Neural-network predictions for known or invented materials (not calculations)

## simple cubic Sn
ML-r²SCAN results
plasma frequency: 9.91 eV

## Si1−xGex (x = 0.375)/Si1−xGex (x = 0.25) heterojunction on a (001) Si0.25Ge0.75 substrate
ML-HSE06+SOC results
remark: this method failed a lab check
hole barrier from the first layer into the second: 0.07 eV

## CrInCu3AgAu8 in I-4m2
ML-r²SCAN results
plasma frequency: 5.57 eV

## ZrTi2Si in Cmcm
ML-r²SCAN results
shear modulus: 75 GPa

## Ag8P in I4/mmm
ML-r²SCAN results
energy of formation: 0.10 eV/atom

## Ba3Zr2O7 in I4/mmm, K on Ba's site
ML-DD-RSH-CAM results
remark: further charges may be stable
transition level above valence band (+1/0): 1.43 eV

## ErCo3B2 in P6/mmm
ML-r²SCAN results
bulk modulus: 223 GPa

## SrZrO3 in R3m, Sr migration by the vacancy mechanism, charge: 2, path: the easiest
ML-HSE06 on a learned potential's paths results
migration barrier: 3.19 eV